Estimates for ideal, clean interfaces

tetragonal In(110) on orthorhombic PtSi(101) was studied in estimated r²SCAN+rVV10, where its work of separation equals 1.9 J/m².

tetragonal BaNb₄O₆(100) on tetragonal Ba₂ZnN₂(001) was studied in estimated r²SCAN+rVV10 (remark: this method failed a lab check: work of separation), where its work of separation equals 2.75 J/m².

cubic ZrRu(111) on trigonal Nd₂O₂Se(01-11) was studied in estimated r²SCAN+rVV10 (remark: this method failed a lab check: work of separation), where its work of separation equals 1.87 J/m².

Within estimated r²SCAN+rVV10, tetragonal Cr₅B₃(112) on tetragonal PdHg(110) is found to have a work of separation of 2.95 J/m².

Within estimated r²SCAN+rVV10, cubic Pd(100) on rhombohedral Sr₃V₂O₈(0001) (remark: this method failed a lab check: work of separation) is found to have a work of separation of 0.85 J/m².

Within estimated r²SCAN+rVV10, triclinic Bi₄O₇(010) on trigonal AgScSe₂(10-10) is found to have a work of separation of 0.35 J/m².

hexagonal GdInO₃(10-10) on tetragonal HfSiO₄(100) was studied in estimated r²SCAN+rVV10, where its work of separation equals 1.82 J/m².

Fd-3m Bi2Ru2O7(110) on F-43m CuCl(110) was studied in estimated r²SCAN+rVV10 (remark: this method failed a lab check: work of separation), where its work of separation equals 0.78 J/m².

Within estimated r²SCAN+rVV10, orthorhombic ScSi(010) on tetragonal CoPt(100) is found to have a work of separation of 4.31 J/m².

Within estimated r²SCAN+rVV10, orthorhombic LaBO₃(011) on rhombohedral Ba₃As₂O₈(0001) is found to have a work of separation of 1.16 J/m².

Within estimated r²SCAN+rVV10, hexagonal VB₂(10-11) on cubic Ti₃AlN(110) is found to have a work of separation of 4.52 J/m².

Within estimated r²SCAN+rVV10, V(110) on a Sr-terminated SrSnO₃(010) substrate (remark: this method failed a lab check: a work of adhesion's change between two substrates) is found to have a work of separation of 1.56 J/m².